Learned estimates of DFT results for known or invented materials:

Fm-3m Pb(100) on P3121 GaPO4(10-10), fit 2
functional: ML-r²SCAN+rVV10 with HSE06 band edges
remark: this method failed a lab check
electron barrier: 0.66 eV

CuScSnSe2S (space group Cmcm)
functional: ML-r²SCAN+rVV10, quasi-harmonic to first order
mean linear thermal expansion at 300 K by r2SCAN: 17.9 10⁻⁶/K